Estimated by a model fitted to DFT

ML-predicted hybrid DFT (HSE06) gives the (Fe_i + F_i) complex in monoclinic hafnium(IV) oxide an Eb (neutral pair from neutral constituents, positive means attraction) of 2.9 eV.
ML-hybrid DFT (HSE06) predicts that the (Si_O + Ca_Sn) complex in rutile tin(IV) oxide [P42/mnm] has an Eb ((Ca_Sn-Si_O)× formed from Ca_Sn′′ + Si_O••, positive means attraction) of 2.65 eV.
ML-predicted hybrid DFT (HSE06) predicts that the (Ti_Mg + Cl_O) complex in MgO (magnesium monoxide) has an Eb ((Cl_O-Ti_Mg)• formed from Cl_O• + Ti_Mg×, positive means attraction) of 0.42 eV.
estimated hybrid DFT (HSE06) gives In on Si's site next to S on Ge's site in zinc-blende SiGe [F-43m] (an ordered alloy) an Eb (Fermi energy at the valence band edge, positive means attraction) of 1.32 eV.
estimated hybrid DFT (HSE06) gives the (I_O + Hf_Ti) complex in anatase (titanium(IV) oxide) an Eb (Fermi energy at mid-gap, positive means attraction) of -0.16 eV.
surrogate hybrid DFT (HSE06) predicts that La on Si's site next to Ta on Zr's site in ZrSiO4 [I41/amd] has an Eb (neutral pair from neutral constituents, positive means attraction) of 4.46 eV.
ML-predicted hybrid DFT (HSE06) predicts that the (H_i + P_O) complex in α-quartz silicon(IV) oxide [P3221] has an Eb (Fermi energy at the valence band edge, positive means attraction) of -1.26 eV.
ML-estimated hybrid DFT (HSE06) gives the (Ta_Al + Mg_Al) complex in AlN (aluminium nitride) an Eb (Fermi energy at the valence band edge, positive means attraction) of 0.43 eV.